Surrogate-model predictions

ML-estimated r2SCAN+rVV10 run on YH₂ (110) grown on NbB (001) finished: separation work = 2.19 J m-2